Machine-learning estimates, not calculations

Ge₄As₂Te₇(0001) [R3̄m] grown on CaAgP(101̄0) [P6̄2m] | ML-predicted r2SCAN+rVV10 | interfacial work of separation 0.89 J/m2
W(100) [Im3̄m] grown on CrSi₂(101̄0) [P6₂22] | ML-predicted r2SCAN+rVV10 (remark: this method failed a lab check: work of separation) | interfacial work of separation 5.28 J/m2
Au(001)/VSi-terminated A15-structured V₃Si(001) interface | ML-predicted r2SCAN+rVV10 (remark: this method has passed no lab check, and failed one on pairs that react) | interfacial work of separation 3.33 J/m2
NiB(111) [Cmcm] grown on YSi₂(101) [I4₁/amd] | ML-predicted r2SCAN+rVV10 | interfacial work of separation 2.44 J/m2
ZrSi₂(010) [Cmcm] grown on AlGaN₂(110) [Pmc2₁] [wurtzite (10-10)] | ML-predicted r2SCAN+rVV10 (remark: this method failed a lab check: work of separation) | interfacial work of separation 2.34 J/m2
LaLuO₃(111) [Pnma] grown on RbO(011) [Immm] | ML-predicted r2SCAN+rVV10 | interfacial work of separation 0.69 J/m2
TiSe(101̄0) [P6₃/mmc] grown on BAs(100) [F4̄3m] | ML-predicted r2SCAN+rVV10 (remark: this method failed a lab check: work of separation) | interfacial work of separation 1.34 J/m2
Ce(111)/molybdenum disilicide-structured MoSi₂(001) interface | ML-predicted r2SCAN+rVV10 (remark: this method has passed no lab check, and failed one on pairs that react) | interfacial work of separation 3.24 J/m2
Ni₃Ge(100) [Pm3̄m] grown on Ti₅Si₃(101̄0) [P6₃/mcm] | ML-predicted r2SCAN+rVV10 | interfacial work of separation 5.71 J/m2
I4/mmm Pt2Si(112) on Pnma Cr3C2(001) | ML-predicted r2SCAN+rVV10 | interfacial work of separation 3.84 J/m2
CoSn(202̄1) [P6/mmm] grown on ZrB₂(0001) [P6/mmm] | ML-predicted r2SCAN+rVV10 | interfacial work of separation 3.87 J/m2
MoGe₂(001) [Pnma] grown on TaP(101) [I4₁md] | ML-predicted r2SCAN+rVV10 | interfacial work of separation 3.01 J/m2
GeO₂(110) [P4₂/mnm] grown on InGaAs₂(100) [P4̄m2] [zincblende (110)] | ML-predicted r2SCAN+rVV10 | interfacial work of separation 0.69 J/m2
Pt₂Ge₃(100) [Pnma] grown on Nb₂AlC(101̄0) [P6₃/mmc] | ML-predicted r2SCAN+rVV10 | interfacial work of separation 2.53 J/m2
InN(101̄0) [P6₃mc] grown on BaZnO₂(101̄0) [P3₁21] | ML-predicted r2SCAN+rVV10 | interfacial work of separation 1.7 J/m2
ZnGa₂O₄(100) [Fd3̄m] grown on KErS₂(101̄4) [R3̄m] | ML-predicted r2SCAN+rVV10 | interfacial work of separation 1.14 J/m2
Pnma GeSe(001) on R-3c LaAlO3(10-14) | ML-predicted r2SCAN+rVV10 | interfacial work of separation 0.67 J/m2
Pnma Ca2Ge(001) on Pnma BaCl2(001) | ML-predicted r2SCAN+rVV10 | interfacial work of separation 0.97 J/m2
Pb(111) [Fm3̄m] grown on Ti₂O(011̄1) [P3̄m1] | ML-predicted r2SCAN+rVV10 | interfacial work of separation 1.73 J/m2
CoPt(001) [P4/mmm] grown on YCuS₂(001) [Pnma] | ML-predicted r2SCAN+rVV10 (remark: this method failed a lab check: work of separation) | interfacial work of separation 1.86 J/m2
In(101) [I4/mmm] grown on CaCd₂P₂(101̄1) [P3̄m1] | ML-predicted r2SCAN+rVV10 (remark: this method failed a lab check: work of separation) | interfacial work of separation 0.74 J/m2
Y₄C₅(010) [Pbam] grown on TiSe₂(0001) [P3̄m1] | ML-predicted r2SCAN+rVV10 | interfacial work of separation 1.56 J/m2
LaPt₂(110) [Fd3̄m] grown on Sb₂S₃(100) [Pnma] | ML-predicted r2SCAN+rVV10 (remark: this method failed a lab check: work of separation) | interfacial work of separation 1.72 J/m2
SrHg(100) [Pm3̄m] grown on NaInSe₂(101̄4) [R3̄m] | ML-predicted r2SCAN+rVV10 (remark: this method failed a lab check: work of separation) | interfacial work of separation 1.78 J/m2